Estimates, from a fitted model

For each compound: ML-estimated zero-frequency dielectric constant; ML-estimated thermal conductivity k [W m⁻¹ K⁻¹]
Na5CuP4I3O21 = 7.2 1.87
Sr₅Ta₃.₈Nb₀.₂O₁₅ = 35 1.62
PbHf₃O₈ = 20 4.26
NbO₂I = 17 2.94
GeC = 10 536
TaI₅ = 7.6 0.69
ZnBa₂Si₅O₁₃ = 7.5 1.72
Hg₄V₄HfGeO₁₈ = 14 1.16
Sr₅P₂Nb₂O₁₅ = 13 1.36
Li3Pt2I11 = 9 0.88
Ba₁.₉₂Nd₀.₀₄Ce₀.₀₄Mg₀.₉Zn₀.₁Ge₂O₇ = 9 1.94
IrHgYO₆ = 19 3.40
Ti₂MgSrO₆ = 220 3.95
Mo₂ScKO₈ = 9 2.77
TiSrLi₂O₄ = 12 3.11
Ta₀.₃Nb₀.₇AgO₃ = 310 1.46
V₆Eu₃O₆N₈ (No. 147) = 19 4.82
GePb3O8 = 18 8.0
Tm₁.₄₂Ca₀.₅₈O₃ = 17 3.02
Rb₀.₁Cs₀.₉F = 8 0.63
BiIn₇Se₉S₃ = 26 0.70
Ca₅As₂Au₆O₁₉ = 10 2.54
Cd0.06Cu0.94Cl = 6.9 0.62
Al₀.₉In₀.₁N = 10 18.9
Ba₃O₄ (No. 135) = 19 1.32
Ba₂CuTe₀.₃₁W₀.₆₉O₆ = 19 1.95
SrMo₃C₃Cl₃H₇O₃ = 6.2 1.99
Zn₄Te₆Cl₆O₁₃ (No. 2) = 11 1.04
BaYbRhO4 = 18 2.76
Sr₅Nb₀.₂₉Ta₃.₇₁O₁₅ = 35 1.59
LiNi₀.₉₉Ca₀.₀₁VO₄ = 9 3.79
VKCl₆ = 10 0.98